Output of a DFT surrogate for known or invented materials (not calculations):

Crystal, Space group, Method, Shear modulus μ [GPa]
CsRbSn₂I₄Br₂, P-31m, ML-r2SCAN+rVV10, 6.7